Estimates for ideal, clean interfaces

When P3221 SiO2(01-11) on Fm-3m Rb2O(111) is calculated with ML-r2SCAN+rVV10, the W_sep is 0.84 J m-2.